## Cs3As2Br3Cl6 in P-3m1, trigonal
ML-r2SCAN+rVV10 results
electron mass (along c): 0.44 m_e

## Sc3Ta3O6(BO3)2 in P1, triclinic
ML-r2SCAN results
electron mass (along c): 2.24 m_e

## Li2MgSe2 in P21/c
ML-r2SCAN results
electron mass (along c): 0.31 m_e

## Ba3SrPa2O9 in P-3m1, trigonal
ML-r2SCAN results
electron mass (along c): 14.0 m_e

## MnPtTiO6 in P4_2nm, tetragonal
ML-r2SCAN+U results
electron mass (along c): 1.38 m_e

## Cs3Mn2Cl7 in I4/mmm, tetragonal
ML-r2SCAN+U+rVV10 results
electron mass (along c): 4.4 m_e

## MoHCl in P4/nmm, tetragonal
ML-r2SCAN results
electron mass (along c): 3.1 m_e

## BaCaMg4F12 in P4/mcc, tetragonal
ML-r2SCAN results
electron mass (along c): 0.57 m_e